ML estimates

crystal  space group  case  functional  work function φ [eV]
LiPd5Te  P4/mmm  (100) surface  ML-DFT (PBEsol)  4.49
Mo3Al  Cmcm  (001) surface  ML-r2SCAN meta-GGA  4.66